Approximate values: calculated results with some random noise added.

This section concerns the vacancy–Zn complex (Va_In–Zn_Ga) in indium gallium zinc oxide (P2/m, an ordered alloy) (remark: Zn_Ga–v_In(-4) can rearrange into a lower defect; Zn_Ga–v_In(-4) may not be converged; Zn_Ga–v_In can rearrange into a lower defect), whose trap depth E_c − E_t (−3/−4) in approximate HSE06 is about 0.9 eV.
We consider the InP/In0.6875Al0.3125As interface grown on InP(110), for which the approximate HSE06 + SOC barrier height for holes going from InP to In0.6875Al0.3125As is -0.3 eV.
The approximate r2SCAN value of the vacancy formation energy for vacancy-mediated vanadium diffusion on the Ni sublattice in nickel is about 1.65 eV.
For Cr_i migration in rhombohedral yttrium oxide fluoride (3+ charge state, unpaired electrons: 3) (remark: r2SCAN's barrier changed by +0.56 eV from the smaller supercell to the larger, so it may not be converged in the cell's size; In r2SCAN the search met a form with two or more host atoms on other elements' sites, 2.6 eV under the path's top), approximate r2SCAN gives the energy barrier for migration within the (0 0 1) plane as 3.5 eV.
Q: What is the approximate r2SCAN impurity segregation energy (interface minus bulk Al0.5Ga0.5As) for interfacial In occupying Al or Ga lattice sites in the Al0.5Ga0.5As/GaAs(001) heterostructure (0.78×10¹⁴ per cm²)? A: about 0.01 eV.
As for In on Ga's site next to Sn on Ga's site in zinc-blende GaAs (F-43m), the pairing energy (isolated defects minus complex) for neutral defects with approximate HSE06 comes out at 0.33 eV.
We report the approximate r2SCAN (Ansatz, on a learned potential's structure, mesh ang: 32) ΔE_seg per defect for a Σ5(310) Cu grain boundary with S at interstitial site 1 and O at the loose substitutional site as -1.2 eV.
Approximate r2SCAN | interfacial B occupying Ga or In lattice sites in the In0.25Ga0.75As/GaAs(001) heterostructure (0.78×10¹⁴ per cm²) | impurity segregation energy (interface minus bulk In0.25Ga0.75As) | about 0.1 eV
Approximate HSE06 trap level E_t − E_v (0/−1) for the O–W complex (O_i–W_Hf) in hafnium zirconate (Pc, an ordered alloy): about 3.4 eV.
The trap level E_t − E_v (−1/−3) obtained with approximate r2SCAN for the Sn–In complex (Sn_Hf–In_Hf) in monoclinic hafnium(IV) oxide (P2_1/c) is 3.99 eV.
Estimated max. E_TS over solute jumps for migration of the Cl_O–Va_O pair in zircon-type hafnium(IV) silicate (1+ charge state) (remark: At the highest saddle the closed shell isn't the lowest electronic state) (approximate r2SCAN): 4.10 eV.
For P4/mbm V3B2(100)/P4/mmm TiAlN2(001) [rock salt (100)], we find the approximate r2SCAN+rVV10 work of separation per unit area to be about 3.91 J m-2.
